Properties predicted by machine learning for possibly hypothetical materials (not calculations).

ML-r2SCAN run on (112̄0) rhombohedral NaIO₃ surface (R3c, #161) finished: specific surface energy = 0.4 J/m2
ML-r2SCAN run on (001) monoclinic TaFe₂Pd₈ surface (C2/m, #12) finished: specific surface energy = 1.7 J/m2
ML-r2SCAN run on nitrogen in ruthenium at 650 K finished: intergranular segregation free energy = -1.1 eV
ML-r2SCAN run on NaAcOBr2 (P4/nmm) finished: total (electronic + ionic) dielectric constant = 10
ML-r2SCAN+rVV10 run on BiBr₂ bilayer (remark: this method failed a lab check) finished: separation energy per unit area = 0.19 J/m2
ML-r2SCAN with HSE06 band edges run on Nb₃In/6H-SiC (0001) contact (remark: this method failed a lab check) finished: Ec − EF at the interface = 0.7 eV
ML-r2SCAN run on orthorhombic Ag₃VSe₄ (Pmn2₁, #31) finished: E_form = -0.4 eV per atom
ML-r2SCAN run on Mo, titanium dissolved at low concentration finished: solution energy referenced to the solute's elemental chemical potential = -1.0 eV
ML-r2SCAN+rVV10 with HSE06 band edges run on Nb (110)/MgGa₂O₄ (001) interface finished: Ec − EF at the interface = 0.8 eV
ML-r2SCAN+rVV10 run on orthorhombic CsLiHfSe₃ (Cmcm, #63) finished: shear modulus G = 22 GPa
ML-r2SCAN+rVV10 run on tetragonal AgInGeSe₄ (I4̄, #82), at 300 K finished: κL (isotopically pure) = 1.9 W m-1 K-1
ML-r2SCAN run on orthorhombic PrPd₂Si (Pnma, #62) finished: shear modulus G = 40 GPa